| compound | symmetry | functional | predicted band gap [eV] |
|---|---|---|---|
| Na$_{4}$Ni$_{5}$O$_{10}$ | P2$_{1}$ | ML-HSE06 | 2.14 |